Output of a DFT surrogate:

At the ML-r2SCAN+rVV10 level, tetragonal Rb2CaBr4 (space group I4/mmm) (absolute temperature 300 K) shows a median relaxation time of heat-carrying phonons of 1.34 ps.

According to ML-DFT-r2SCAN, trigonal YAlTeO6 (space group P-31c) (absolute temperature 300 K) has a median relaxation time of heat-carrying phonons of 13.6 ps.

According to ML-DFT-r2SCAN, orthorhombic CsLuBeSe3 (space group Cmcm) (absolute temperature 300 K) has a median relaxation time of heat-carrying phonons of 10.5 ps.

At the ML-r2SCAN+rVV10 level, monoclinic Cs2MnP2Se6 (space group P21/c) (absolute temperature 300 K) shows a median relaxation time of heat-carrying phonons of 5.5 ps.

At the ML-r2SCAN+rVV10 level, orthorhombic RbCdBr3 (space group Pnma) (absolute temperature 300 K) shows a median relaxation time of heat-carrying phonons of 5.9 ps.

At the ML-r2SCAN+U level, rhombohedral CoIn2SnO6 (space group R3) (absolute temperature 300 K) shows a median relaxation time of heat-carrying phonons of 22.8 ps.

According to ML-r2SCAN+rVV10, orthorhombic Ba2AlSbSe5 (space group Cmc21) (absolute temperature 300 K) has a median relaxation time of heat-carrying phonons of 5.3 ps.

According to ML-DFT-r2SCAN, monoclinic Sc2(TeO3)3 (space group P21/c) (absolute temperature 300 K) has a median relaxation time of heat-carrying phonons of 12.1 ps.